Machine-learning estimates, not calculations

## hexagonal Ta₅N₆(101̄0) on B2 YAg(110)
ML-estimated r2SCAN+rVV10 results
work of separation: 3.2 J/m²

## cubic ZrB₁₂(110) on cubic VH₂(110)
ML-estimated r2SCAN+rVV10 results
work of separation: 3.6 J/m²

## cubic YP(100) on hexagonal Pt₂Si₃(0001)
ML-estimated r2SCAN+rVV10 results
work of separation: 1.8 J/m²

## P63/mmc Tc(10-10) on P63/mmc Ru(0001)
ML-estimated r2SCAN+rVV10 results
work of separation: 5.2 J/m²

## α-MoGe₂(001) on rhombohedral CaGa₂As₂(112̄0)
ML-estimated r2SCAN+rVV10 results
remark: this method failed a lab check: work of separation
work of separation: 1.7 J/m²

## hcp Er(0001) on hexagonal Sr(101̄0)
ML-estimated r2SCAN+rVV10 results
work of separation: 1.4 J/m²

## orthorhombic Ir₂Si(001) on antiperovskite Ti₃InN(111)
ML-estimated r2SCAN+rVV10 results
work of separation: 4.6 J/m²

## hexagonal Pt₂Si₃(0001) on α-BiNbO₄(110)
ML-estimated r2SCAN+rVV10 results
remark: this method failed a lab check: work of separation
work of separation: 1.6 J/m²

## orthorhombic Ir₃Si₄(100) on orthorhombic PtGe₂(010)
ML-estimated r2SCAN+rVV10 results
work of separation: 3 J/m²

## orthorhombic HfSi₂(010) on cubic YZn(100)
ML-estimated r2SCAN+rVV10 results
work of separation: 3.9 J/m²

## Pm-3m YbIn(111) on Cmcm TiSi2(001)
ML-estimated r2SCAN+rVV10 results
work of separation: 2 J/m²

## Pbcn Mo2C(101) on Pbcm TlF(001)
ML-estimated r2SCAN+rVV10 results
remark: this method failed a lab check: work of separation
work of separation: 1.4 J/m²

## Pm-3m TiRu(110) on Fm-3m Cu(111)
ML-estimated r2SCAN+rVV10 results
work of separation: 3.8 J/m²

## Pm-3m SrMg(100) on P42/mnm TaO2(100)
ML-estimated r2SCAN+rVV10 results
work of separation: 1.6 J/m²

## I4/mmm SnF4(001) on P21/c Ag2SiS3(001)
ML-estimated r2SCAN+rVV10 results
work of separation: 0.2 J/m²

## tetragonal CuAu(001) on 1T-PdTe₂(0001)
ML-estimated r2SCAN+rVV10 results
work of separation: 2 J/m²

## hexagonal Be(0001) on rhombohedral SrNiF₆(112̄0)
ML-estimated r2SCAN+rVV10 results
remark: this method failed a lab check: work of separation
work of separation: 2.5 J/m²

## rock-salt GdSb(100) on cubic Cs₂GeF₆(111)
ML-estimated r2SCAN+rVV10 results
remark: this method failed a lab check: work of separation
work of separation: 0.6 J/m²

## cubic SrPd₂(100) on cubic ThN(100)
ML-estimated r2SCAN+rVV10 results
work of separation: 2.1 J/m²

## hexagonal YCu₅(101̄0) on tetragonal Zr₂Ni(101)
ML-estimated r2SCAN+rVV10 results
work of separation: 3.1 J/m²

## rhombohedral Te₄O₉(0001) on cubic SiC₂N₄(111)
ML-estimated r2SCAN+rVV10 results
work of separation: 1 J/m²

## P4/mmm FePt(100) on Pm-3m CuAu3(110)
ML-estimated r2SCAN+rVV10 results
work of separation: 3.4 J/m²

## hexagonal WN(101̄0) on hexagonal Ho(101̄0)
ML-estimated r2SCAN+rVV10 results
work of separation: 3.5 J/m²

## cubic PbTe(110) on tetragonal CuAlSe₂(110)
ML-estimated r2SCAN+rVV10 results
work of separation: 0.6 J/m²

## interface between Au(001) and ThO₂(111) (fluorite type)
ML-estimated r2SCAN+rVV10 results
remark: this method failed a lab check: a work of adhesion's change between two substrates
work of separation: 0.8 J/m²

## I4/m Hf5Te4(100) on P-3m1 Sb2Te(0001)
ML-estimated r2SCAN+rVV10 results
work of separation: 0.4 J/m²

## tetragonal TaAs(103) on cementite-type Cr₃C(011)
ML-estimated r2SCAN+rVV10 results
work of separation: 3.6 J/m²

## cubic FeNi₃(111) on trigonal GaPO₄(0001)
ML-estimated r2SCAN+rVV10 results
remark: this method failed a lab check: work of separation
work of separation: 2.1 J/m²

## Cmcm ZrSi(001) on P4/mmm CoPt(001)
ML-estimated r2SCAN+rVV10 results
work of separation: 4.3 J/m²

## C15 MgCu₂(110) on hexagonal LiPd(0001)
ML-estimated r2SCAN+rVV10 results
work of separation: 2.9 J/m²

## orthorhombic perovskite SrRuO₃(010) on tetragonal Cu₂CdGeSe₄(001)
ML-estimated r2SCAN+rVV10 results
remark: this method failed a lab check: work of separation
work of separation: 1.2 J/m²

## AuCu3-type TmIn₃(100) on fcc Pb(100)
ML-estimated r2SCAN+rVV10 results
work of separation: 1.3 J/m²